The following values are all machine-learning estimates of the named functional's results, rather than calculations or measurements. Some random noise has been added.

ML-estimated HSE06 | a single Ca atom replacing W immediately neighbouring H at an interstitial site in bulk 2H-WSe2 | neutral-state binding energy | 1.3 eV
For the relaxed separation energy per unit area for a layer of Bi(0001) on a substrate of NiSi(210) (MnP structure) with S at a coverage of 1.88 ML sandwiched between them (remark: this method has passed no lab check, and failed one on pairs that react), the ML-estimated r2SCAN+rVV10 value is 0.64 J/m².
Next is a single W interstitial as a nearest neighbour of Fe on the Hf sublattice in polar orthorhombic HfO2, where ML-estimated HSE06 puts the pair binding energy (neutral charge states, negative if unbound) at about 8.7 eV.
[ML-estimated HSE06] The binding energy (cost of moving the two defects far apart, all species neutral) for the N_i defect as a nearest neighbour of the Cr interstitial in wurtzite ZnO is about 5.22 eV.
ML-estimated r2SCAN interfacial segregation energy (energy at the preferred interface site, taking the semiconductor interior as zero) for the Zn_i defect at an interface site in the TiCr2 (relaxed from COD 1525361)/Si(111) stack (remark: an idealized interface): -2.0 eV.
Note on substitutional Sn on the Si site at an interface site in the CoSi (FeSi type)/Si(111) stack (remark: an idealized interface): interfacial dopant segregation energy with ML-estimated r2SCAN is about -0.4 eV.
With exchange and correlation described by ML-estimated r2SCAN, the interfacial segregation energy (energy at the preferred interface site, taking the semiconductor interior as zero) for an interstitial Pd atom at the Si(111) face beneath a layer of W5Si3 (remark: an idealized interface) is -1.70 eV.
Q: What is the ML-estimated HSE06 pair binding energy (neutral charge states, negative if unbound) for the 1NN complex of one Te atom in place of a host Ge atom with one S atom in an interstitial position in Ge? A: about 0.9 eV.
Based on ML-estimated r2SCAN+rVV10, the relaxed interfacial work of separation for the Bi(0001)/monoclinic tungsten trioxide-type WO3(-101) interface with S at 0.50 monolayer coverage (remark: this method failed a lab check: a work of adhesion's change between two substrates) is estimated at 0.33 J/m².
For an extra Al atom between lattice sites and the Na interstitial on neighbouring sites in Si, we find the ML-estimated HSE06 defect-pair binding energy (all species neutral, positive for attraction) to be about 0.78 eV.
When SiGe with the Pt interstitial sitting right next to an interstitial Fe atom (remark: all defects neutral) is treated with ML-estimated HSE06, the defect-pair binding energy is 0.95 eV.
If ML-estimated r2SCAN is used for the B interstitial at the junction of Y5Ge3 and Si(111) (remark: an idealized interface), the resulting bulk-to-interface segregation energy is -3.2 eV.
The ML-estimated r2SCAN+rVV10 result for the work of adhesion (energy per area to part the interface into relaxed surfaces, leaving the impurity where the energy is lower) of the Au(111)/TiO2-ended SrTiO3(001) (cubic perovskite structure) boundary decorated with 2.2 atoms of N per square nanometre (remark: this method failed a lab check: a work of adhesion's change between two substrates) is 1.2 J/m2.
For the Sn(100)/PdCoO2(01-12) (delafossite structure) interface with 9.7e14 H atoms per square centimetre (remark: this method has passed no lab check, and failed one on pairs that react), we find the ML-estimated r2SCAN+rVV10 relaxed work of separation (cost per unit area of detaching the film, with the impurity on the more favourable face) to be 1.2 J/m2.
